Formula & Symmetry & Case & Method & Electron band mass [m_0] \\
\hline
BaAs8 & P-1 & - & ML-DFT (r2SCAN) & 0.5 \\
Cd$_{2}$TeS & #115 & carriers: electrons & ML-HSE06 with spin-orbit coupling where it matters, over all directions & 0.13 \\
SeI$_{4}$ & #12 & - & ML-r2SCAN+rVV10 & 0.6 \\
LiSnF5 & C2/c & - & ML-DFT (r2SCAN) & 0.8 \\
Na$_{3}$SmBr$_{6}$ & #148 & - & ML-r2SCAN+rVV10 & 5 \\
Pb2SbF7 & Fmm2 & - & ML-DFT (r2SCAN) & 1.1 \\
MoWO$_{6}$ & #147 & - & ML-DFT (r2SCAN) & 0.7 \\
Ni$_{3}$Pm$_{2}$O$_{6}$ & #139 & - & ML-DFT (r2SCAN) & 0.8 \\
CoInTiS$_{3}$ & #11 & - & ML-DFT (r2SCAN) & 1.8 \\
Ag$_{3}$SbSe$_{3}$ & #38 & - & ML-HSE06 with spin-orbit coupling where it matters, over all directions & 0.3 \\
BaZnMnO4 & Imma & - & ML-r2SCAN+U & 1.5 \\
C$_{8}$H$_{13}$Cl$_{2}$NO$_{4}$ & #4 & - & ML-r2SCAN+rVV10 & 9 \\
CaCu$_{2}$SiSe$_{4}$ & #121 & - & ML-DFT (r2SCAN) & 0.24 \\
Ca$_{5}$TeS$_{4}$ & #87 & - & ML-r2SCAN+rVV10 & 0.4 \\
CsGdTeSe & #160 & - & ML-r2SCAN+rVV10 & 0.6 \\
KSr$_{4}$CuP$_{2}$I$_{4}$ & #15 & - & ML-r2SCAN+rVV10 & 0.6 \\
Li4Zr3Se2S6 & P4132 & - & ML-DFT (r2SCAN) & 0.9 \\
CdAuF$_{6}$ & #148 & - & ML-DFT (r2SCAN) & 6 \\
Mg$_{2}$Hg$_{3}$N$_{10}$O$_{30}$ & #14 & - & ML-r2SCAN+rVV10 & 2.1 \\
Pa2Be6Sn4Te3O24 & C2/c & - & ML-DFT (r2SCAN) & 10 \\
MgGa3ON3 & P1 & - & ML-DFT (r2SCAN) & 0.23 \\
LiBiSeI$_{2}$ & #158 & - & ML-r2SCAN+rVV10 & 0.3 \\
Bi$_{2}$NOF$_{11}$ & #1 & - & ML-r2SCAN+rVV10 & 20 \\
RbEr$_{2}$CSe$_{2}$ & #61 & - & ML-r2SCAN+rVV10 & 1.0 \\